A fitted model's guesses for known or invented materials (not first-principles results):

Calculations on Ti3Ta3Zn2 (R32) with ML-r2SCAN meta-GGA yield a reflectance (633 nm) of 60.7 %.
Calculations on Sr3Sc3Zn9As3Pt4 (P63/mmc) with ML-r2SCAN meta-GGA yield a reflectance (633 nm) of 47.7 %.
With ML-r2SCAN meta-GGA, we obtain for Ti6NbCo5 (Immm) a reflectance (633 nm) of 55.1 %.
Calculations on Ti3In3AgIr (P-3) with ML-r2SCAN meta-GGA yield a reflectance (633 nm) of 56.1 %.